Surrogate-model predictions for possibly hypothetical materials.

When the In0.4375Al0.375Ga0.1875As/InAlAs (75% In) heterojunction on InP(001) is calculated with ML-HSE06 with spin–orbit coupling (remark: this method failed a lab check), the conduction band discontinuity ΔE_c (positive if higher in the second layer) is -0.20 eV.
We ran ML-HSE06 with spin–orbit coupling on the CdMgS (93.75% Cd)/GaAsSb (18.75% Sb) heterojunction on Zn0.5Mg0.5Se(001) (remark: this method failed a lab check) and found that its conduction band discontinuity ΔE_c (positive if higher in the second layer) is 0.33 eV.
When the InGaP (50% In)/InGaP (56.25% In) heterojunction on GaAs0.875Sb0.125(001) is calculated with ML-HSE06 with spin–orbit coupling (remark: this method failed a lab check), the conduction band discontinuity ΔE_c (positive if higher in the second layer) is -0.06 eV.
We ran ML-HSE06 with spin–orbit coupling on Al0.3125Ga0.6875As/GaAs0.9375P0.0625 on In0.0625Ga0.9375As(001) (remark: this method failed a lab check) and found that its conduction band discontinuity ΔE_c (positive if higher in the second layer) is -0.22 eV.
When the In0.125Al0.875As0.0625Sb0.9375/AlAsSb (87.5% Sb) heterojunction on In0.125Al0.875Sb(001) is calculated with ML-HSE06 with spin–orbit coupling (remark: this method failed a lab check), the conduction band discontinuity ΔE_c (positive if higher in the second layer) is -0.14 eV.
We ran ML-HSE06 with spin–orbit coupling on the AlAsSb (75% Sb)/In0.25Al0.5625Ga0.1875As0.25Sb0.75 heterojunction on InP(001) (remark: this method failed a lab check) and found that its conduction band discontinuity ΔE_c (positive if higher in the second layer) is 0.09 eV.
When the SiSn (6.25% Sn)/SiGe (43.75% Ge) heterojunction on Ge(001) is calculated with ML-HSE06 with spin–orbit coupling (remark: this method failed a lab check), the conduction band discontinuity ΔE_c (positive if higher in the second layer) is 0.24 eV.
We ran ML-HSE06 with spin–orbit coupling on the InGaAs (31.25% In)/In0.4375Al0.125Ga0.4375As heterojunction on GaAs0.258Sb0.742(001) (remark: this method failed a lab check) and found that its conduction band discontinuity ΔE_c (positive if higher in the second layer) is 0.14 eV.
When the ZnCdSe (43.75% Zn)/Cd0.25Mg0.75S0.6875Se0.3125 heterojunction on InP(001) is calculated with ML-HSE06 with spin–orbit coupling (remark: this method failed a lab check), the conduction band discontinuity ΔE_c (positive if higher in the second layer) is 0.70 eV.
We ran ML-HSE06 with spin–orbit coupling on the InAlAs (12.5% In)/GaPSb (50% Sb) heterojunction on AlAs0.125Sb0.875(001) (remark: this method failed a lab check) and found that its conduction band discontinuity ΔE_c (positive if higher in the second layer) is -0.12 eV.
When the ZnSTe (31.25% Te)/InAsP (37.5% P) heterojunction on In0.4375Al0.5625As(001) is calculated with ML-HSE06 with spin–orbit coupling (remark: this method failed a lab check), the conduction band discontinuity ΔE_c (positive if higher in the second layer) is -0.66 eV.
When the In0.8125Ga0.1875As0.6875P0.3125/GaAsSb (93.75% Sb) heterojunction on InP(001) is calculated with ML-HSE06 with spin–orbit coupling (remark: this method failed a lab check), the conduction band discontinuity ΔE_c (positive if higher in the second layer) is 0.81 eV.